Machine-learning estimates, not calculations

[estimated r2SCAN+rVV10] HoRh(110)/B₆P(101̄1) (remark: this method failed a lab check: work of separation): work of separation = 3.32 J/m²